Estimated by a model fitted to DFT

Formula  Symmetry  Case  Theory  Remark  Result
HfO2  Pca21  K on Hf's site next to interstitial N  ML-HSE06  shallow levels aren't counted  trap level Et − Ev (+1/+2) 1.33 eV
4H-carborundum  -  Ga–Na complex (Ga_C–Na_i)  surrogate HSE06  shallow levels aren't counted  trap level Et − Ev (0/+1) 0.78 eV
GaSb  F-43m  Ta migration by the interstitial mechanism, zinc-blende, charge +1  estimated r²SCAN  -  migration barrier 1.46 eV
Cu2O  Pn-3m  As migration by the interstitial mechanism, cuprite, charge +3  ML-estimated HSE06  -  migration barrier 0.83 eV
cubic yttrium(III) oxide  -  Sr–Zn complex (Sr_Y–Zn_Y)  estimated HSE06  -  pair binding energy (neutral defects, positive = bound) 1.14 eV
alpha-aluminium oxide  -  Fe–P complex (Fe_Al–P_Al)  ML-predicted HSE06  -  pair binding energy (Fe_Al^{+1} + P_Al^{+2} ⇌ (Fe_Al–P_Al)^{+3}, positive = bound) -0.66 eV
bixbyite In2O3  Ia-3  P on In's site next to interstitial Mn  ML-HSE06  -  pair binding energy (P_In^{+1} + Mn_i^{0} ⇌ (P_In–Mn_i)^{+1}, positive = bound) 1.56 eV
low quartz (silicon dioxide)  -  Cr–K complex (Cr_i–K_i)  ML-HSE06  shallow levels aren't counted  trap level Et − Ev (+1/+2) 3.49 eV
monoclinic zirconium oxide  -  C–Sn complex (C_O–Sn_Zr)  ML-HSE06  -  pair binding energy (C_O^{+6} + Sn_Zr^{0} ⇌ (C_O–Sn_Zr)^{+6}, positive = bound) 0.07 eV
Sc2O3  Ia-3  Mn migration by the interstitial mechanism, bixbyite, charge 0  ML-predicted HSE06  -  migration barrier 0.84 eV
tetragonal strontium titanium oxide  I4/mcm  N–vacancy complex (N_O–V_Ti)  ML-estimated HSE06  -  pair binding energy (N_O^{+2} + V_Ti^{-4} ⇌ (N_O–V_Ti)^{-2}, positive = bound) 1.17 eV
hexagonal La2O3  P-3m1  B on La's site next to La on O's site  ML-predicted HSE06  shallow levels aren't counted  trap level Et − Ev (+1/+3) 3.18 eV
zinc(II) selenide  -  diffusion of interstitial Hf, charge state 0  ML-estimated HSE06  -  migration barrier 1.36 eV
gallium(III) nitride  -  Fe–Y complex (Fe_Ga–Y_Ga)  surrogate HSE06  shallow levels aren't counted  trap level Et − Ev (0/+1) 0.06 eV
beryllia  P63mc  diffusion of the Y_Be-V_Be complex, wurtzite, charge state -1  ML-HSE06  -  migration barrier 2.43 eV
tungsten(IV) selenide  P63/mmc  diffusion of interstitial Pd, bulk 2H, charge state 0  ML-r²SCAN  -  migration barrier 0.78 eV
indium gallium zinc oxide  P2/m  Hf–W complex (Hf_In–W_Zn), an ordered alloy  ML-estimated HSE06  shallow levels aren't counted  trap level Et − Ev (+3/+4) 1.82 eV
cubic cerium(IV) oxide  -  Nb–P complex (Nb_Ce–P_O)  ML-predicted HSE06  -  pair binding energy (Nb_Ce^{+1} + P_O^{-1} ⇌ (Nb_Ce–P_O)^{0}, positive = bound) 1.35 eV
zinc-blende ZnS  F-43m  Mo on Zn's site next to P on Zn's site  surrogate HSE06  -  pair binding energy (Mo_Zn^{+2} + P_Zn^{+1} ⇌ (Mo_Zn–P_Zn)^{+3}, positive = bound) -0.7 eV
rutile stannic oxide  -  Ta–Te complex (Ta_Sn–Te_O)  ML-predicted HSE06  -  pair binding energy (Ta_Sn^{+1} + Te_O^{+2} ⇌ (Ta_Sn–Te_O)^{+3}, positive = bound) -0.38 eV
aluminium nitride  -  Mn–Cl complex (Mn_Al–Cl_i)  surrogate HSE06  shallow levels aren't counted  trap level Et − Ev (−1/0) 3.65 eV
zirconium orthosilicate  I41/amd  Br–O complex (Br_O–O_Zr)  estimated HSE06  -  pair binding energy (Br_O^{+1} + O_Zr^{+1} ⇌ (Br_O–O_Zr)^{+2}, positive = bound) 1.24 eV
rutile germanium oxide  P42/mnm  Sb–Na complex (Sb_Ge–Na_i)  ML-HSE06  shallow levels aren't counted  trap level Et − Ev (0/+2) 3.64 eV
HfZrO4  Pc  Br on O's site next to Y on Zr's site, an ordered alloy  ML-predicted HSE06  -  pair binding energy (Br_O^{+3} + Y_Zr^{-1} ⇌ (Br_O–Y_Zr)^{+2}, positive = bound) 0.69 eV